Values estimated by a neural network:

Task: estimate the ML-r²SCAN+rVV10 result for K3Ba6Ga3Te11Se in C2/m (at 300 K).
Answer: κ_lat without phonon-isotope scattering 0.42 W/m-K

Task: estimate the ML-r2SCAN result for Co3 Fe2 Y1 in No. 189.
Answer: ω_p 3.64 eV